formula, space group, functional, F_vib(298 K) [meV/atom]
Zn2Si, No. 62, ML-r²SCAN, -27
Pb2Mg(BO3)2, No. 12, ML-r2SCAN+U, 51
CaPtP3, No. 107, ML-r²SCAN, -2
Ca4Y4Ti3MoO19, No. 2, ML-r²SCAN, 37
RhBi2, Pa-3, ML-r²SCAN, -61
VRu5Ga4, No. 123, ML-r²SCAN, -10
Ba10Ca5Al6Ga4O30, No. 2, ML-r²SCAN, 27
Tl3SbO3, R3m, ML-r2SCAN+rVV10, -38
Fe2CO3, No. 12, ML-r2SCAN+rVV10, 56
TlPaO4, I41/a, ML-r²SCAN, 13
Ba3Au2CN, No. 11, ML-r2SCAN+rVV10, -43
Be3Hg3Se2S4, No. 8, ML-r2SCAN+rVV10, -8
Ba2Co(SeO3)2Br2, No. 58, ML-r2SCAN+U, 2
ICl3, No. 2, ML-r2SCAN+U+rVV10, -46
LaZnGaGe4N8, No. 19, ML-r²SCAN, 51
Y3Sr5, No. 63, ML-r²SCAN, -76